# Output of a DFT surrogate for real and hypothetical materials

crystal; symmetry; method; mh* (∥ c) [m0]
Sr3ZrNb2Sb2O15; Pm, no. 6; ML-r2SCAN meta-GGA; 3.9